Estimates, from a fitted model

Columns: ML-estimated highest zone-center phonon frequency [cm-1]; ML-estimated Young modulus [GPa]; ML-estimated formation enthalpy [eV/atom]; ML-estimated Debye temperature [kelvins]; ML-estimated bulk modulus [GPa]
NaTlS₂: 323 35.0 -0.69 190 28.2
F₇NaNi₂Sr: 548 84 -2.91 402 71
Cl₂OTa: 745 71 -2.05 218 40.7
LaFe₆: 306 126 0.00 322 98
SPtBi₃: 222 41.7 -0.27 130 60
GdBiO₃: 604 108 -2.51 283 86
CdBrF: 308 44.1 -1.73 198 40.4
HReO4: 1888 27.4 -1.43 215 18.9
SrZn(ClO₃)₄: 1076 35.6 -0.66 277 27.3
Cs₂NaSbF₆ [Fm-3m]: 477 37.7 -2.78 221 28.8
TmVS4: 468 60 -1.40 263 58
YbAs₆: 262 63 -0.38 221 53
Li₂Ni(WS₄)₂: 499 54 -0.80 259 42.3
Cu9As4H2O20: 1753 100 -1.13 383 78
C₂N₃O: 2371 13.6 0.26 242 9.4
CaIr₀.₀₃Pt₀.₉₇O₃ [Cmcm]: 659 195 -1.81 406 167
Ca₀.₉₂Eu₀.₀₈B₆: 1311 213 -0.45 797 158
Sr₃CaTa₂O₉: 848 181 -3.35 428 126
SrZr6H2O14: 1336 180 -3.40 499 162
GaO₃ [Imma]: 1008 152 -1.22 528 101
In0.88Ga0.12As: 239 74 -0.30 249 60
Cs₂Fe₃ReF₁₈: 738 27.0 -2.53 202 15.8
LaIn₃(BO₃)₄ [R32]: 1319 127 -2.57 450 151
Mn0.3Fe0.7SiO3: 1066 126 -2.56 531 108